Rough figures, taken from calculations and perturbed at random

monoclinic HfO2, complex of a F substitutional on O and an O vacancy by approximate HSE06 (remark: at or just beyond a band edge in HSE06) => trap level E_t − E_v (2-/3-) 5.61 eV